Estimated by a model fitted to DFT

According to ML-r2SCAN+rVV10, I4/mcm Ta2Si(101) on C2/m Ga2O3(100) (remark: this method failed a lab check: work of separation) has a work of separation of 1.48 J/m².